# Machine-learning estimates for known or invented materials

1. manganese rhodium indium carbide Mn2RhInC (#123): ML-r²SCAN density ρ 8.24 g/cm3
2. GeLaTe3Zn (#63): ML-r²SCAN+rVV10 density ρ 5.96 g/cm3